| crystal | theory | remark | Φ$_{Bn}$ [eV] |
|---|---|---|---|
| monolayer SnSe on Ir(110) | ML-r2SCAN+rVV10 with HSE06 band edges | this method failed a lab check | 0.58 |
| 1L phosphorene contacted by Cu(110) | ML-r2SCAN+rVV10 with HSE06 band edges | this method failed a lab check | 0.44 |
| 1L MoSSe (S side down) contacted by Ti(0001) | ML-r2SCAN+rVV10 with HSE06 band edges | this method failed a lab check | 0.80 |
| 1L ZrS$_3$ contacted by Ti$_2$CCl$_2$ | ML-r2SCAN+rVV10 with HSE06 band edges | this method failed a lab check | 0.23 |
| 1L WSe$_2$ contacted by CoSi$_2$(111) | ML-r2SCAN+rVV10 with HSE06 band edges | this method failed a lab check | 1.49 |
| 1L MoSSe (Se side down) contacted by VTe$_2$ | ML-r2SCAN+rVV10 with HSE06 band edges | this method failed a lab check | 1.19 |
| 1L h-BN contacted by HfSiS | ML-r2SCAN+rVV10 with HSE06 band edges | this method failed a lab check | 3.63 |
| 1L PtSe$_2$ contacted by CuZn(110) | ML-r2SCAN+rVV10 with HSE06 band edges | this method failed a lab check | 0.89 |